Estimates, from a fitted model

Columns: ML-estimated elastic modulus E [gigapascals]; ML-estimated incompressibility [GPa]; ML-estimated total thermal conductivity [W m⁻¹ K⁻¹]
Co0.2Nb0.8C0.967 is 400, 286, 20.8
Gd4O is 90, 63, 3.83
YScYbLuGe4O14 is 170, 149, 3.33
AgH3C6N4 is 16, 13.8, 1.83
Nd$_{0.85}$Ho$_{0.15}$ (#194) is 43, 33.5, 9.7
ZrTaAs$_{2}$ is 200, 151, 9.6
HfZrInN is 210, 166, 20.7
Sm$_{2}$BaAl$_{2}$O$_{7}$ is 240, 157, 3.16
Ta0.46V0.54C is 500, 308, 26.6
Nb$_{11}$Cd is 100, 171, 20.9
AgCu$_{2}$ is 110, 127, 288
ZnTiO2Sb2 is 90, 66, 2.53
K$_{6}$W$_{2}$SO$_{12}$ is 35, 31.9, 1.05
Ag$_{2}$S$_{0.9}$Se$_{0.1}$ is 28, 60, 0.272
Ti$_{0.57}$Nb$_{0.43}$C is 503, 267, 38.0
Al$_{4}$GeO$_{4}$ is 140, 108, 7.5